# Predictions of a model fitted to DFT for possibly hypothetical materials (not first-principles results)

When CoFeV2P2Se10 in I4/mmm, #139 is calculated with ML-PBEsol + spin-orbit coupling, the resistivity at 300 K is 127 μΩ cm. We ran ML-DFT (r2SCAN) on intermetallic Pt2Pd3 in P-3m1, #164 and found that its resistivity at 300 K is 12.1 μΩ cm. We ran ML-PBEsol + spin-orbit coupling on intermetallic Ta3V3Bi2 in Cmm2, #35 and found that its resistivity at 300 K is 156 μΩ cm. When LaAuGa in P-62m is calculated with ML-DFT (r2SCAN), the resistivity at 300 K is 66 μΩ cm. When ScZr3N (scandium zirconium nitride) in Pm-3m, #221 is calculated with ML-DFT (r2SCAN), the resistivity at 300 K is 59 μΩ cm. We ran ML-PBEsol + spin-orbit coupling on intermetallic Mg4IrCu in I422, #97 and found that its resistivity at 300 K is 20.0 μΩ cm. We ran ML-DFT (r2SCAN) on YZr2Ti2PPd16 in C2, #5 and found that its resistivity at 300 K is 26.2 μΩ cm. We ran ML-DFT (r2SCAN) on ScSi in Cmcm and found that its resistivity at 300 K is 18.1 μΩ cm. We ran ML-DFT (PBEsol) on Mn2Pd6Cu in C2/m and found that its resistivity at 300 K is 15.3 μΩ cm. When O9In7Ga2 in P-6 is calculated with ML-DFT (r2SCAN), the resistivity at 300 K is 30.1 μΩ cm. We ran ML-DFT (r2SCAN) on Rh5ZnB2 in Immm and found that its resistivity at 300 K is 25.0 μΩ cm. When LuNi3H (lutetium nickel hydride) in Pm-3m, #221 is calculated with ML-DFT (PBEsol), the resistivity at 300 K is 14.6 μΩ cm. We ran ML-DFT (PBEsol) on Nb4VN6 (niobium vanadium nitride) in P-6c2, #188 and found that its resistivity at 300 K is 93 μΩ cm. We ran ML-DFT (r2SCAN) on intermetallic Zr3Zn2 in P42/mnm, #136 and found that its resistivity at 300 K is 117 μΩ cm. We ran ML-DFT (r2SCAN) on intermetallic SmZrPt6 in P4/mmm, #123 and found that its resistivity at 300 K is 11.4 μΩ cm. We ran ML-DFT (r2SCAN) on intermetallic Li3AgZn in R3m, #160 and found that its resistivity at 300 K is 10.3 μΩ cm. We ran ML-DFT (r2SCAN) on intermetallic Mn3Fe in Immm, #71 and found that its resistivity at 300 K is 43.8 μΩ cm. When Ni2Zn3Si (nickel zinc silicide) in I-43m, #217 is calculated with ML-DFT (r2SCAN), the resistivity at 300 K is 14.4 μΩ cm. We ran ML-DFT (r2SCAN) on MgGe (magnesium germanide) in C2/m, #12 and found that its resistivity at 300 K is 31.7 μΩ cm. We ran ML-DFT (r2SCAN) on intermetallic Zr3Pd5 in Cmcm, #63 and found that its resistivity at 300 K is 44.2 μΩ cm. When intermetallic TaV2Al4 in I4/mmm, #139 is calculated with ML-PBEsol + spin-orbit coupling, the resistivity at 300 K is 37.0 μΩ cm. When Sc2Al12Si9Sb5Se12 in P63/mmc is calculated with ML-DFT (PBEsol), the resistivity at 300 K is 51 μΩ cm. We ran ML-DFT (r2SCAN) on Bi3Ga2Be4CaSr2 in P1, #1 and found that its resistivity at 300 K is 55 μΩ cm. When Y6Se5 (yttrium selenide) in C2/m, #12 is calculated with ML-DFT (r2SCAN), the resistivity at 300 K is 83 μΩ cm.